Estimates, from a fitted model

Columns: ML-estimated fundamental gap [electron volts]; ML-estimated bulk modulus [GPa]
EuBe2Bi2 is 0.38 45.4
Bi1.98Al0.02S3 is 1.25 37.3
TlRb(PS4)2 is 2.57 16.5
BiFe0.36Li0.0005O3.6395 is 1.58 79
HfS1.1Se0.9 is 1.57 37.6
Tl2InSbSe4 is 1.27 25.2
Ca2NiTeO6 is 3.68 151
Ca25O39Zr is 4.46 98
CsPbI1.6Br1.4 is 2.09 13.6
Ba2Ir0.96Ru0.04O5 (space group Pnma) is 0.90 84
TiNF (space group R-3m) is 2.01 121
K3RbCdCl6 (space group R-3c) is 5.43 16.7
CdSO3 is 4.65 52
GeC is 2.58 198
Y2V4C4O13 is 2.05 125
TlC2Cl2O is 3.07 11.9
RbMgCr0.05C0.95O3F (space group P-62m) is 5.62 64
NaSbS0.8Se1.2 is 1.48 24.3
BaLa1.96Ce0.04ZnO5 is 4.73 114
ordered MnTe0.5S0.5 is 2.15 45.7
Pb0.94Sr0.06Se is 0.31 51
TlBaAs3S6 is 2.12 22.1
Ga0.1Al0.9F3 is 10.89 41.3
MgPrPO is 2.17 92